Learned estimates of DFT results for real and hypothetical materials (not first-principles results):

[ML-r2SCAN] Ca2ZrF8 (P-421c), (110) surface: ionization potential (IP) = 9.1 eV
[ML-r2SCAN+rVV10] SrSnSe2 (I41/amd), (103) surface: ionization potential (IP) = 4.1 eV
[ML-r2SCAN] La4CuNiPd2O12 (P21), (100) surface: ionization potential (IP) = 5.3 eV
[ML-r2SCAN] La2CrIrO6 (P21/c), (112) surface: ionization potential (IP) = 4.4 eV